Output of a DFT surrogate for possibly hypothetical materials (not calculations).

Tl3Y2PuS6 (001) [C2/m, no. 12] (from the bulk band edges) was studied in ML-HSE06, where its ionization potential equals 4.43 eV.

The (211) surface of CaIr2O4 [Fd-3m] (from the bulk band edges) was studied in ML-r²SCAN, where its ionization potential equals 4.44 eV.

Within ML-r²SCAN, the (100) surface of Nb9O21(AsO4) [I-4] (from the bulk band edges) is found to have an ionization potential of 7.69 eV.

Within ML-HSE06, RaTi2O5 (001) [C2/m, no. 12] (from the bulk band edges) is found to have an ionization potential of 4.89 eV.

SnTiO4 (001) [P-1, no. 2] (from the bulk band edges) was studied in ML-HSE06, where its ionization potential equals 8.53 eV.

CdY2S4 (112) [I-4, no. 82] (from the bulk band edges) was studied in ML-r²SCAN, where its ionization potential equals 6.12 eV.

Within ML-HSE06, the (110) surface of MgZnAl4O8 [F-43m] (from the bulk band edges) is found to have an ionization potential of 7.83 eV.

Within ML-HSE06, BaSrBeAs2 (100) [Cmc2_1, no. 36] (from the bulk band edges) is found to have an ionization potential of 3.54 eV.

K4Li2H12IrRh (01-11) [P-3m1, no. 164] (from the bulk band edges) was studied in ML-HSE06, where its ionization potential equals 4.72 eV.

Within ML-HSE06, SrTiN2 (10-10) [P3m1, no. 156] (from the bulk band edges) is found to have an ionization potential of 2.93 eV.

Within ML-HSE06, Ca2B6O11 (100) [P2_1/c, no. 14] (from the bulk band edges) is found to have an ionization potential of 7.80 eV.

Within ML-HSE06, the (001) surface of Hf(SeO3)2 [P21/c] (from the bulk band edges) is found to have an ionization potential of 7.89 eV.

Ca5Sn4Se6S6 (011) [I2_12_12_1, no. 24] (from the bulk band edges) was studied in ML-HSE06, where its ionization potential equals 5.59 eV.

Within ML-HSE06, Tm2SrGeO6 (10-11) [R-3, no. 148] (from the bulk band edges) (remark: 4f levels left out) is found to have an ionization potential of 5.90 eV.

CuMnIn2O6 (111) [P2_1/c, no. 14] (from the bulk band edges) was studied in ML-r2SCAN+U, where its ionization potential equals 6.40 eV.

GaF3 (011) [Cmcm, no. 63] (from the bulk band edges) was studied in ML-r²SCAN, where its ionization potential equals 11.67 eV.

Ti2SiO6 (001) [P4_2/mcm, no. 132] (from the bulk band edges) was studied in ML-r²SCAN, where its ionization potential equals 7.02 eV.

Rb5VO5 (011) [Pbcm, no. 57] (from the bulk band edges) was studied in ML-r²SCAN, where its ionization potential equals 2.50 eV.

Within ML-HSE06, CdBeSe2 (10-14) [R3, no. 146] (from the bulk band edges) is found to have an ionization potential of 6.33 eV.

The (20-1) surface of HfTi2Ga3F15 [C2/c] (from the bulk band edges) was studied in ML-r²SCAN, where its ionization potential equals 6.81 eV.

Be2GeS4 (110) [Pmn2_1, no. 31] (from the bulk band edges) was studied in ML-HSE06, where its ionization potential equals 7.12 eV.

Within ML-HSE06, FeSn(PO4)2 (010) [P2_1/m, no. 11] (from the bulk band edges) is found to have an ionization potential of 6.85 eV.

AuAlS2 (010) [Pccm, no. 49] (from the bulk band edges) was studied in ML-r2SCAN+rVV10, where its ionization potential equals 5.70 eV.

BaSrCaMgS4 (010) [Cm, no. 8] (from the bulk band edges) was studied in ML-r2SCAN+rVV10, where its ionization potential equals 4.93 eV.